Compound; Symmetry; Method; Result
KLaTeSe; R3m; ML-r²SCAN; ε_∞ (r2SCAN) 5.40
Be2Ga2O5; Ima2, orthorhombic; ML-r2SCANh; high-frequency dielectric constant ε_∞ 3.36
PtO2; P-3m1; ML-r2SCAN and r2SCAN+rVV10; high-frequency dielectric constant ε_∞ 7.97
Sr15Hf4Zr2P18; C2; ML-r2SCAN and r2SCAN+rVV10; high-frequency dielectric constant ε_∞ 8.8
CsCrF6; R-3, rhombohedral; ML-r²SCAN; high-frequency dielectric constant ε_∞ 2.60
K2CrF6; Fm-3m, cubic; ML-r2SCAN+U and HSE06; high-frequency dielectric constant ε_∞ 2.04
GaAsO3; R3m; ML-HSE; high-frequency dielectric constant ε_∞ 3.51
RaV2O6; C2/m, monoclinic; ML-r²SCAN; high-frequency dielectric constant ε_∞ 3.92
Cs3MoO3F3; R3, rhombohedral; ML-HSE; high-frequency dielectric constant ε_∞ 2.53
CaSO3; R3m, rhombohedral; ML-r²SCAN; high-frequency dielectric constant ε_∞ 2.71
TlAlSe2; C2/c, monoclinic; ML-r²SCAN; ε_∞ (r2SCAN) 6.81
KUSiO5(OH); P-1; ML-GGA-PBEsol; high-frequency dielectric constant ε_∞ 3.17
Li6AsPO8; P-1, triclinic; ML-HSE; high-frequency dielectric constant ε_∞ 2.52
Sr4AlTaO8; Cmmm, orthorhombic; ML-r2SCAN+U and HSE06; high-frequency dielectric constant ε_∞ 3.63
In6Ga4Te25; P4/m; ML-r²SCAN; ε_∞ (r2SCAN) 12.8
BaC2O4; Pmna, orthorhombic; ML-HSE; high-frequency dielectric constant ε_∞ 2.48
Ba3SrMg4Ge4S16; P-1, triclinic; ML-HSE; high-frequency dielectric constant ε_∞ 4.56
Cs9K3Sb4Se16; P4/mmm, tetragonal; ML-r²SCAN; ε_∞ (r2SCAN) 3.98
La2MoTe3O12; Pnma, orthorhombic; ML-r²SCAN; high-frequency dielectric constant ε_∞ 4.12
Cr3TeIBr3Cl3; Cm; ML-r²SCAN; ε_∞ (r2SCAN) 5.22
Li4PH; C2/m, monoclinic; ML-r²SCAN; high-frequency dielectric constant ε_∞ 5.40
SbTeF; P4/nmm, tetragonal; ML-r²SCAN; high-frequency dielectric constant ε_∞ 16.7
Ba4Ge3S9Cl2; P63; ML-r²SCAN; ε_∞ (r2SCAN) 4.39
AlGaSnTe4; P4/n; ML-r²SCAN; high-frequency dielectric constant ε_∞ 10.6
Ba3LaTa3O15; Pm; ML-PBEsol+U; high-frequency dielectric constant ε_∞ 4.01
SrThAlGa6WN11; P1, triclinic; ML-GGA-PBEsol; high-frequency dielectric constant ε_∞ 6.61
Mg2Ga2S5; P-3m1, trigonal; ML-r2SCAN and r2SCAN+rVV10; high-frequency dielectric constant ε_∞ 5.13
Nb4VP6CO28; Pc, monoclinic; ML-HSE06, on the structure from r2SCAN+U; ion-clamped dielectric constant from the HSE06 hybrid functional 3.30
benitoite-type KMgP3O9; -; ML-HSE; high-frequency dielectric constant ε_∞ 2.29
K3NaBi2O8; C2/c, monoclinic; ML-HSE; high-frequency dielectric constant ε_∞ 2.91
BeTiO3; R-3, rhombohedral; ML-r²SCAN; high-frequency dielectric constant ε_∞ 5.01
La2NiO4; Cmce; ML-PBEsol+U; high-frequency dielectric constant ε_∞ 5.48